# Surrogate-model predictions for possibly hypothetical materials (not first-principles results)

ML-r2SCAN+rVV10 run on glassy silicon calcium oxynitride (Si₀.₆₃Ca₀.₃₇O₁.₃₇₅N₀.₁₇) (remark: a learned potential made the glass) finished: density = 2.74 g/cm3